Machine-learning estimates, not calculations

With ML-predicted r2SCAN, we obtain for the Ti–vacancy pair moving on the C sublattice in 4H-silicon carbide (charge state +2) a migration barrier of 5.32 eV.